Surrogate-model predictions

platinum manganese (110)/cesium hydride (110) stack; ML-r²SCAN+rVV10 (remark: this method failed a lab check: work of separation); ideal work of separation: 1.1 J m-2
Zr3GeO8 (101)/calcium oxide (100) stack; ML-r²SCAN+rVV10; ideal work of separation: 1.27 J m-2
ditantalum silicide (112)/terbium (0001) stack; ML-r²SCAN+rVV10; ideal work of separation: 3.48 J m-2
lithium bromide (110)/neodymium aluminate (10-14) stack; ML-r²SCAN+rVV10; ideal work of separation: 0.87 J m-2
tetragonal molybdenum dioxide (100)/Pd3Sn (111) stack; ML-r²SCAN+rVV10; ideal work of separation: 1.1 J m-2
titanium hydride (101)/rhombohedral alumina (0001) stack; ML-r²SCAN+rVV10 (remark: this method failed a lab check: work of separation); ideal work of separation: 0.79 J m-2
zirconium germanate (112)/lead telluride (110) stack; ML-r²SCAN+rVV10; ideal work of separation: 0.76 J m-2
CoGa (110)/Co2FeSi (111) stack; ML-r²SCAN+rVV10; ideal work of separation: 3.77 J m-2
copper (111)/4H-structured silicon carbide (11−20); ML-r²SCAN+rVV10 (remark: this method failed its lab check); ideal work of separation: 2.67 J m-2
P63/mmc Ti(10-11) on P4/nmm LaOBr(001); ML-r²SCAN+rVV10 (remark: this method failed a lab check: work of separation); ideal work of separation: 0.72 J m-2
lithium (111)/silicon carbide (110) (F-43m) stack; ML-r²SCAN+rVV10 (remark: this method failed a lab check: work of separation); ideal work of separation: 2.8 J m-2
magnesium oxide (100)/thorium oxyselenide (001) stack; ML-r²SCAN+rVV10; ideal work of separation: 0.42 J m-2
lithium oxide (111)/NbBO4 (100) stack; ML-r²SCAN+rVV10; ideal work of separation: 1.35 J m-2
niobium-germanium (111)/Y4C5 (010) stack; ML-r²SCAN+rVV10; ideal work of separation: 4.22 J m-2
YZn (111)/nickel ditelluride (0001) stack; ML-r²SCAN+rVV10; ideal work of separation: 2.3 J m-2
Ge2As2Te5 (0001)/silver indium selenide (101) stack; ML-r²SCAN+rVV10; ideal work of separation: 0.28 J m-2